Machine-learning estimates, not calculations

interface between rhodium(001) and Nb-terminated aluminium diboride-type niobium diboride (0001) | ML-r2SCAN+rVV10 (remark: this method has passed no lab check, and failed one on pairs that react) | W_sep: 6.7 J m-2
rhombohedral RbTmO₂(0001)/cubic cadmium sulfide (110) stack | ML-r2SCAN+rVV10 | W_sep: 0.3 J m-2
cubic calcium(111)/hexagonal tungsten carbide (10-11) stack | ML-r2SCAN+rVV10 | W_sep: 2.4 J m-2
Pm-3n Nb3Te(111) on Fddd TiSi2(001) | ML-r2SCAN+rVV10 | W_sep: 3.6 J m-2
cubic palladium(100)/cubic gallium arsenide (110) stack | ML-r2SCAN+rVV10 (remark: this method failed a lab check: work of separation) | W_sep: 2.9 J m-2
tetragonal InGaAs₂(100) [zincblende (110)]/monoclinic scandium tantalate (110) stack | ML-r2SCAN+rVV10 | W_sep: 0.6 J m-2
cubic PaAs(100)/orthorhombic neodymium orthoborate (011) stack | ML-r2SCAN+rVV10 (remark: this method failed a lab check: work of separation) | W_sep: 1.1 J m-2
Pm-3m Sc3InN(100) on P4/nmm SnO(001) | ML-r2SCAN+rVV10 (remark: this method failed a lab check: work of separation) | W_sep: 0.8 J m-2
R-3m CuRhO2(01-12) on P4/nmm PbBrF(001) | ML-r2SCAN+rVV10 | W_sep: 0.6 J m-2
hexagonal vanadium diboride (10-12)/tetragonal iron trigallide (001) stack | ML-r2SCAN+rVV10 (remark: this method failed a lab check: work of separation) | W_sep: 3.5 J m-2
tetragonal Pt₃Ge(101)/cubic LaRh₂(111) stack | ML-r2SCAN+rVV10 | W_sep: 3.4 J m-2
cubic scandium monosulfide (100)/tetragonal barium tritelluride (001) stack | ML-r2SCAN+rVV10 (remark: this method failed a lab check: work of separation) | W_sep: 0.8 J m-2